Neural-network predictions for known or invented materials:

formula & space group & case & method & result \\
\hline
Y7PdS5 & Cmcm & (110) surface & ML-r2SCAN & surface formation energy 1.06 J m-2 \\
Mg$_{30}$NiAlO$_{32}$ & P4/mmm & - & ML-r²SCAN+U & hole effective mass m$_{h}$* 26.5 m0 \\
Ba5CaZn2 & I4/mcm & - & ML-r2SCAN & formation energy per atom -0.07 eV/atom \\
CaHf$_{7}$S$_{12}$ & C2/m & - & ML-r2SCAN & bulk modulus B 64 GPa \\